ML-r2SCAN gives Ti6AlMgN8 (P-31m, No. 162) a rigidity modulus of 201 GPa.

ML-r2SCAN+rVV10 with HSE06 band edges predicts that substitutional nitrogen on the tellurium site in InCdSbTe (R3m, No. 160) (remark: further charges may be stable) has an acceptor ionization energy (0/-) of 0.02 eV.

ML-HSE06 gives TlRbNaBr3 (P21/m, No. 11) an estimated band-gap energy of 4.22 eV.

ML-r2SCAN gives the (001) surface of ZrFePt2 (I4/mmm) a work function of 4.42 eV.

an ML model of a learned potential predicts that glassy Si0.5La0.3Sc0.2O1.75 has a density ρ of 3.97 g cm⁻³.

ML-r2SCAN gives BeSn on amorphous Al2O3 (remark: a learned potential made the glass) an unrelaxed interfacial separation energy per unit area of 1.40 J/m^2.

ML-r2SCAN gives IrNiLa (Imma, No. 74) a formation enthalpy of -0.55 eV per atom.

ML-r2SCAN with HSE06 band edges gives a tin vacancy in SnMgCu2O2S2 (C2, No. 5) (remark: further charges may be stable) a (+/0) charge transition level above the VBM of 0.55 eV.

ML-r2SCAN predicts that a (110) slab of RbCsS4 (I-42d, No. 122) has an ionization potential (IP) of 4.13 eV.

ML-HSE06 gives Sr2ZnTe3 (Pnma) an estimated band-gap energy of 2.12 eV.

ML-r2SCAN with HSE06 band edges predicts that substitutional fluorine on the oxygen site in Sr8Al10O41B12 (P-1, No. 2) (in the growth limit that most favours this defect) (remark: further charges may be stable) has a ΔHf (EF = E_VBM + Eg/2) of 0.55 eV.

ML-r2SCAN+rVV10 gives glassy ZrLaOxNy (Zr:La = 55:45, O:N = 83:17) (remark: a learned potential made the glass) an E of 104 GPa.

ML-r2SCAN+rVV10 with HSE06 band edges gives a cadmium antisite on the beryllium site in Be4CdTe4Se (Imm2, No. 44) (in the growth limit that most favours this defect) (remark: further charges may be stable) a ΔHf (EF = E_VBM + Eg/2) of 0.17 eV.

ML-r2SCAN+rVV10 with HSE06 band edges gives monolayer WSi2N4 on an Au(111) electrode (remark: this method failed a lab check) an electron Schottky barrier of 1.56 eV.

ML-r2SCAN gives a (510) slab of Pd3Fe7 (C2/m, No. 12) a surface energy per unit area of 1.92 J/m^2.

ML-r2SCAN+rVV10 and HSE06 gives Cd2LuYAs2SeS (P-1, No. 2) an electronic part of the relative permittivity (εel) of 8.8.